# Surrogate-model predictions for materials that may not exist (not simulated directly)

a-Al0.5Sc0.5N1.17/GaN stack | ML-r2SCAN with hybrid band edges (remark: a learned potential made the glass; this method failed a lab check) | conduction band offset E_c(insulator) − E_c(semiconductor) 0.61 eV
amorphous La0.8Sc0.2O1.5 on monolayer WSe2 | ML-r2SCAN with hybrid band edges (remark: a learned potential made the glass; this method failed a lab check) | conduction band offset E_c(insulator) − E_c(semiconductor) 3.08 eV
a-Si0.9B0.1O1.95/4H-SiC stack | ML-r2SCAN with hybrid band edges (remark: a learned potential made the glass; this method failed a lab check) | conduction band offset E_c(insulator) − E_c(semiconductor) 3.19 eV
amorphous In0.8Ga0.2O1.5 on InAlAs2 | ML-r2SCAN with hybrid band edges (remark: a learned potential made the glass; this method failed a lab check) | conduction band offset E_c(insulator) − E_c(semiconductor) -1.26 eV
amorphous Zr0.6Ca0.4O1.6 on monolayer MoS2 | ML-r2SCAN with hybrid band edges (remark: a learned potential made the glass; this method failed a lab check) | conduction band offset E_c(insulator) − E_c(semiconductor) 3.05 eV
a-Ta0.9Ge0.1O2.45/WSe2 monolayer stack | ML-r2SCAN with hybrid band edges (remark: a learned potential made the glass; this method failed a lab check) | conduction band offset E_c(insulator) − E_c(semiconductor) 0.27 eV
a-Hf0.9Si0.1O2/GaN stack | ML-r2SCAN with hybrid band edges (remark: a learned potential made the glass; this method failed a lab check) | conduction band offset E_c(insulator) − E_c(semiconductor) 2.10 eV
a-YO0.6N0.6/4H-SiC stack | ML-r2SCAN with hybrid band edges (remark: a learned potential made the glass; this method failed a lab check) | conduction band offset E_c(insulator) − E_c(semiconductor) -0.67 eV
a-Y0.9La0.1O1.29N0.14/GaN stack | ML-r2SCAN with hybrid band edges (remark: a learned potential made the glass; this method failed a lab check) | conduction band offset E_c(insulator) − E_c(semiconductor) 1.26 eV
a-Pr0.9Sc0.1O1.5/4H-SiC stack | ML-r2SCAN with hybrid band edges (remark: a learned potential made the glass; this method failed a lab check; 4f levels left out) | conduction band offset E_c(insulator) − E_c(semiconductor) -0.13 eV
amorphous Y0.8Zr0.2O1.16N0.29 on GaN | ML-r2SCAN with hybrid band edges (remark: a learned potential made the glass; this method failed a lab check) | conduction band offset E_c(insulator) − E_c(semiconductor) 1.15 eV
a-Si0.6Ca0.4O1.6/GaN stack | ML-r2SCAN with hybrid band edges (remark: a learned potential made the glass; this method failed a lab check) | conduction band offset E_c(insulator) − E_c(semiconductor) 3.10 eV
amorphous Ti0.7Sc0.3O1.85 on GaAs | ML-r2SCAN with hybrid band edges (remark: a learned potential made the glass; this method failed a lab check) | conduction band offset E_c(insulator) − E_c(semiconductor) 0.82 eV
amorphous Ga2O3 on monolayer MoTe2 | ML-r2SCAN with hybrid band edges (remark: a learned potential made the glass; this method failed a lab check) | conduction band offset E_c(insulator) − E_c(semiconductor) -0.42 eV
a-Ca0.8Ta0.2O1.11P0.12/GaN stack | ML-r2SCAN with hybrid band edges (remark: a learned potential made the glass; this method failed a lab check) | conduction band offset E_c(insulator) − E_c(semiconductor) 1.46 eV
amorphous Ge0.6Zr0.4O2 on 4H-SiC | ML-r2SCAN with hybrid band edges (remark: a learned potential made the glass; this method failed a lab check) | conduction band offset E_c(insulator) − E_c(semiconductor) 0.50 eV